These calculated values have been blurred a little, so none is exact.

The value we adopt for the approximate r²SCAN+rVV10 with HSE06 band edges E_c(Mo0.5W0.5Te2) - E_c(PtSe2) of 1L-W0.5Mo0.5Te2/1L-PtSe2 is about 0.44 eV.
Within the approximate r²SCAN+rVV10 with HSE06 band edges approximation, the E_c(MgTe) - E_c(LaOS) for a MgTe(10-10)/LaOS(110) heterostructure takes the value -0.20 eV.
The approximate DFT (r2SCAN) solute-vacancy binding energy (positive when binding is favorable) for Ti migration by the vacancy mechanism in Ni (Fm-3m, fcc, on Ni's site, paired with a vacancy of Ni) is 0.10 eV.
The value we adopt for the approximate DFT (r2SCAN) activation energy for diffusion (E_a) of Co migration by the vacancy mechanism in Ru (P63/mmc, hcp, on Ru's site, paired with a vacancy of Ru) is about 4.77 eV.
In the case of Zn_i migration in fluorite-type CaF2 (charge state +2), the 3D migration energy barrier E_m from approximate DFT (r2SCAN) is about 2.29 eV.
Estimated energy of segregation per defect for Cu Σ5(310) GB + S_i (site 1) + S_Cu (tight site) (approximate LDA (Quantum ESPRESSO, on a learned potential's structure)): about -1.37 eV.
In the case of the Al/InAlAs2(110) contact (remark: this method failed a lab check: a barrier's change between two contacts on one III–V crystal; this method failed a lab check: a barrier's change between two nitrides or other such compounds on Si or Ge), the Schottky barrier height for electrons from approximate r²SCAN with HSE06 band edges is about 0.6 eV.
Our approximate DFT (r2SCAN) estimate of the ideal work of separation with unrelaxed surfaces for crystalline Cr3Pt on amorphous Al2O3 with 4.5 O/nm² between them (remark: a learned potential made the glass) is about 1.6 J/m^2.
With approximate hybrid DFT (HSE06), the pairing energy (> 0 is attractive) for neutral pair from neutral constituents for a Sr-on-Hf substitution paired with interstitial H in baddeleyite-type HfO2 (remark: the host may rearrange around Sr_Hf(0)) is 5.07 eV.
For reference, the approximate hybrid DFT (HSE06) segregation energy from bulk GaN for the In0.25Ga0.75N/GaN(0001) heterojunction with an interfacial Cu interstitial (sheet concentration of 2.85×10¹⁴ atoms/cm²) is -0.44 eV.
We consider Pd(111) in contact with KMgF3(110), for which the approximate r²SCAN+rVV10 with HSE06 band edges Schottky barrier height for electrons is about 4.4 eV.
Density functional theory with approximate HSE06+SOC puts the E_seg (bulk → site) for Sb for Ge in plane 2 (site 4, with 3 Ge and 1 Si as neighbours) at a contact of amorphous Ti0.33(Si,Ge)0.67 on Si0.5Ge0.5, sample 1 at about -0.8 eV.
System: O on S's site next to O on S's site in 2H-MoS2 (P63/mmc); functional: approximate hybrid DFT (HSE06); pairing energy (> 0 is attractive) for neutral pair from neutral constituents: 0.7 eV.
If you need the migration energy in the (0 0 1) plane for In migration by the vacancy mechanism in AlN (P63mc, wurtzite, on Al's site, paired with a vacancy of Al, charge -3), approximate hybrid DFT (HSE06) gives about 2.22 eV.
Approximate PBE0 | a Si-on-Hf substitution paired with interstitial H in HfO2 (Pca2_1) | pairing energy (> 0 is attractive) for Si_Hf (q = 0) + H_i (q = -1) ⇌ (Si_Hf–H_i) (q = -1) | 1.79 eV
Density functional theory with approximate r²SCAN+rVV10 with HSE06 band edges puts the E_v(Mo0.25W0.75Se2) - E_v(YOI) for 1L-YOI/1L-W0.75Mo0.25Se2 (remark: this method failed a lab check: barrier for holes) at 1.67 eV.
